Surrogate-model predictions

* Fe (110) (Im-3m) deposited on LaSe (100) (Fm-3m): ML-predicted r2SCAN+rVV10 interface separation energy 1.72 J m-2
* PtGe2 (010) (Pnnm) deposited on KF (100) (Fm-3m): ML-predicted r2SCAN+rVV10 (remark: this method failed a lab check: work of separation) interface separation energy 0.29 J m-2
* Mg2Si (110) (Fm-3m) deposited on MnTiO3 (0001) (R-3): ML-predicted r2SCAN+rVV10 interface separation energy 1.52 J m-2
* TiAl (101) on an andalusite-type Al2SiO5 (001) substrate: ML-predicted r2SCAN+rVV10 (remark: this method failed a lab check: a work of adhesion's change between two substrates) work of interfacial separation per unit area 1.26 J m-2
* TaMoN (001) (P4/nmm) deposited on Pd2B (110) (Pnnm): ML-predicted r2SCAN+rVV10 interface separation energy 1.89 J m-2
* Ti3Al (10-10) (P63/mmc) deposited on CuAlTe2 (001) (I-42d): ML-predicted r2SCAN+rVV10 (remark: this method failed a lab check: work of separation) interface separation energy 2.06 J m-2
* P63/mmc Ta2AlC(0001) on P-3m1 Co2AlSi2(11-20): ML-predicted r2SCAN+rVV10 interface separation energy 4.64 J m-2
* CuAu (101) on a TaN (10−11) (ε-TaN type) substrate: ML-predicted r2SCAN+rVV10 (remark: this method has passed no lab check, and failed one on pairs that react) work of interfacial separation per unit area 2.66 J m-2
* K2MgH4 (001) (I4/mmm) deposited on Cu2ZnGeSe4 (001) (I-42m): ML-predicted r2SCAN+rVV10 interface separation energy 0.79 J m-2
* Ag (111) on a rock salt-type ScN (001) substrate: ML-predicted r2SCAN+rVV10 (remark: this method failed its lab check) work of interfacial separation per unit area 1 J m-2
* ZrRh3 (100) (Pm-3m) deposited on Mo (100) (Im-3m): ML-predicted r2SCAN+rVV10 interface separation energy 5.03 J m-2
* W5Si3 (110) (I4/mcm) deposited on K2PdCl6 (110) (Fm-3m): ML-predicted r2SCAN+rVV10 (remark: this method failed a lab check: work of separation) interface separation energy 1.62 J m-2
* TiCoSb (110) (F-43m) deposited on SrY2O4 (001) (Pnma): ML-predicted r2SCAN+rVV10 interface separation energy 1.48 J m-2
* PtCoO2 (0001) (R-3m) deposited on ScAl3 (111) (Pm-3m): ML-predicted r2SCAN+rVV10 interface separation energy 6.82 J m-2
* Li3As (0001) (P63/mmc) deposited on Rb2CaH4 (001) (I4/mmm): ML-predicted r2SCAN+rVV10 interface separation energy 0.37 J m-2
* Pt (001) on a lithium niobate-type LiTaO3 (11−20) substrate: ML-predicted r2SCAN+rVV10 (remark: this method failed a lab check: a work of adhesion's change between two substrates) work of interfacial separation per unit area 1.22 J m-2
* Nb3Se4 (10-10) (P63/m) deposited on Li (110) (Im-3m): ML-predicted r2SCAN+rVV10 interface separation energy 1.65 J m-2
* Ar (100) (Fm-3m) deposited on GeSe (100) (Pnma): ML-predicted r2SCAN+rVV10 interface separation energy 0.15 J m-2
* VNi3 (101) (I4/mmm) deposited on MoSe2 (0001) (P63/mmc): ML-predicted r2SCAN+rVV10 (remark: this method failed a lab check: work of separation) interface separation energy 1.69 J m-2
* LiTl (110) (Pm-3m) deposited on Sb2Se3 (100) (Pnma): ML-predicted r2SCAN+rVV10 (remark: this method failed a lab check: work of separation) interface separation energy 0.68 J m-2
* I-4 Zr3Te(110) on Pnma LaRhO3(001): ML-predicted r2SCAN+rVV10 (remark: this method failed a lab check: work of separation) interface separation energy 5.66 J m-2
* MgCO3 (10-14) (R-3c) deposited on CuI (11-20) (P63mc): ML-predicted r2SCAN+rVV10 interface separation energy 0.2 J m-2
* R-3m B13C2(01-15) on P4/nmm ThOTe(001): ML-predicted r2SCAN+rVV10 (remark: this method failed a lab check: work of separation) interface separation energy 0.99 J m-2
* Fm-3m Co2MnSi(111) on P63/mmc NbSe2(0001): ML-predicted r2SCAN+rVV10 interface separation energy 2.03 J m-2
* Ca (111) on a MgB-terminated aluminium diboride-type MgB2 (10−14) substrate: ML-predicted r2SCAN+rVV10 (remark: this method has passed no lab check, and failed one on pairs that react) work of interfacial separation per unit area 1.98 J m-2
* Nb2AlC (0001) (P63/mmc) deposited on Sr2NI (0001) (R-3m): ML-predicted r2SCAN+rVV10 (remark: this method failed a lab check: work of separation) interface separation energy 0.79 J m-2
* I41/amd Sn(100) on Pmc21 AlInN2(100) [wurtzite (11-20)]: ML-predicted r2SCAN+rVV10 (remark: this method failed a lab check: work of separation) interface separation energy 1.45 J m-2
* Fm-3m Al(100) on I41/amd Sn(110): ML-predicted r2SCAN+rVV10 interface separation energy 1.42 J m-2
* Ti5Te4 (110) (I4/m) deposited on VB (010) (Cmcm): ML-predicted r2SCAN+rVV10 interface separation energy 2.44 J m-2
* TmIn3 (111) (Pm-3m) deposited on Ti3AlN (110) (Pm-3m): ML-predicted r2SCAN+rVV10 interface separation energy 3.08 J m-2
* Pb2ZrTiO6 (110) (I4mm) [perovskite (100)] deposited on CaAl4O7 (110) (C2/c): ML-predicted r2SCAN+rVV10 interface separation energy 1.93 J m-2
* RbDyO2 (10-11) (R-3m) deposited on YOF (0001) (R-3m): ML-predicted r2SCAN+rVV10 interface separation energy 0.28 J m-2